Machine-learning estimates, not calculations

Compound  Functional  Remark  Result
orthorhombic NiGe(001) deposited on cubic CoGa(110)  surrogate r²SCAN+rVV10  -  separation work 2.5 J/m^2
NaCl-type PaN(111) deposited on tetragonal Hf₂Si(211)  surrogate r²SCAN+rVV10  -  separation work 3.2 J/m^2
orthorhombic ZrSi(010) deposited on cubic YbHg(110)  surrogate r²SCAN+rVV10  -  separation work 2.1 J/m^2
orthorhombic ZnSiN₂(010) deposited on hexagonal InN(0001)B  surrogate r²SCAN+rVV10  -  separation work 1.9 J/m^2
tetragonal CoSn₂(101) deposited on C11b TaNi₂(001)  surrogate r²SCAN+rVV10  -  separation work 3.2 J/m^2
tetragonal Hf₃Te₂(001) deposited on trigonal Ti₃O(0001)  surrogate r²SCAN+rVV10  -  separation work 2.2 J/m^2
cubic LaRu₂(110) deposited on hexagonal Ti(101̄1)  surrogate r²SCAN+rVV10  -  separation work 4.8 J/m^2
cubic CaSe(100) deposited on stannite-type Cu₂CdSnTe₄(001)  surrogate r²SCAN+rVV10  -  separation work 0.6 J/m^2
P-6m2 ZrTe(10-10) on P21/m Ir4Si5(001)  surrogate r²SCAN+rVV10  -  separation work 1.1 J/m^2
Fm-3m TiN(100) on Pm-3m KZnF3(100)  surrogate r²SCAN+rVV10  this method failed a lab check: work of separation  separation work 1.6 J/m^2
I4/mcm CuAl2(101) on Pnma GeSe(100)  surrogate r²SCAN+rVV10  this method failed a lab check: work of separation  separation work 0.7 J/m^2
hexagonal Ti₂InN(0001) deposited on rhombohedral RbHoS₂(0001)  surrogate r²SCAN+rVV10  this method failed a lab check: work of separation  separation work 0.4 J/m^2
Pm-3m LaPb3(111) on P-421c Pd4S(001)  surrogate r²SCAN+rVV10  -  separation work 2.8 J/m^2
orthorhombic SiSe₂(010) deposited on zircon-type HfSiO₄(110)  surrogate r²SCAN+rVV10  -  separation work 0.2 J/m^2
cubic HgF₂(110) deposited on tetragonal Si₃Ge(112) [diamond structure (110)]  surrogate r²SCAN+rVV10  -  separation work 3.4 J/m^2
film of Pd(111) on V-ended V₂AlC(0001)  surrogate r²SCAN+rVV10  this method has passed no lab check, and failed one on pairs that react  ideal work of separation (W_sep) 5.4 J/m^2
P4132 Nb3Al2C(110) on Im-3m Fe(110)  surrogate r²SCAN+rVV10  -  separation work 3.7 J/m^2
pyrite-type PdAs₂(111) deposited on tetragonal Mn₂Au(110)  surrogate r²SCAN+rVV10  -  separation work 2.3 J/m^2
I4/mmm In(001) on Pnma Ca3AsN(100)  surrogate r²SCAN+rVV10  this method failed a lab check: work of separation  separation work 1 J/m^2
body-centered cubic Nb(110) deposited on cubic BaS(100)  surrogate r²SCAN+rVV10  this method failed a lab check: work of separation  separation work 1.2 J/m^2
ε-Cu₁₅Si₄(110) deposited on tetragonal Si₃Ge(112) [diamond structure (110)]  surrogate r²SCAN+rVV10  this method failed a lab check: work of separation  separation work 2.5 J/m^2
CsCl-type YAg(110) deposited on tetragonal TiGa₃(001)  surrogate r²SCAN+rVV10  -  separation work 2.5 J/m^2
I4/m Ti5Se4(110) on Fd-3m Lu2Ti2O7(110)  surrogate r²SCAN+rVV10  this method failed a lab check: work of separation  separation work 1 J/m^2
Fm-3m HfC(100) on Fm-3m Pd(100)  surrogate r²SCAN+rVV10  -  separation work 3.2 J/m^2